Surrogate-model predictions

| crystal | symmetry | case | functional | result |
|---|---|---|---|---|
| monoclinic HfO2 | P21/c | Ba_Hf-V_Hf complex | ML-estimated HSE06 | binding energy for Ba_Hf(0) + v_Hf(0) → Ba_Hf–v_Hf(0) 2.66 eV |
| hafnon (HfSiO4) | - | vacant Hf site next to one Al atom in place of a host Si atom | ML-HSE06 | binding energy (positive if they attract) (Al_Si(-1) + v_Hf(-2) → Al_Si–v_Hf(-3)) -0.16 eV |
| m-ZrO2 | - | Fe on Zr's site next to Mn on Zr's site | estimated HSE06 | energy gain upon Fe_Zr(0) + Mn_Zr(+1) → Fe_Zr–Mn_Zr(+1) 0.21 eV |
| rhombohedral LaAlO3 | R-3c | Li on La's site next to Zn on Al's site | estimated HSE06 | binding energy of the -1 complex 0.71 eV |
| diamond cubic Si | Fd-3m | Co interstitial and one Co atom in an interstitial position on neighbouring sites | ML-predicted HSE06 | charge-conserving binding energy for Co_i(0) + Co_i(+1) → Co_i–Co_i(+1) 0.2 eV |
| β-Ga2O3 | - | one O atom in an interstitial position immediately neighbouring the S-on-O substitution | estimated HSE06 | complex binding energy, S_O(+4) + O_i(+1) → S_O–O_i(+5) 1.26 eV |
| HfZrO4 | Pc | Lu-on-Zr substitution paired with one Sc atom in place of a host Hf atom at nearest-neighbour distance, an ordered alloy | ML-estimated HSE06 | binding energy at E_F = the host's own trapped hole's level 0.83 eV |
| crystalline InGaZnO4, with Ga and Zn ordered in rows | - | Sc atom occupying an In site paired with W in place of one In atom | ML-predicted HSE06 | binding energy of the pair in charge state +2 0.13 eV |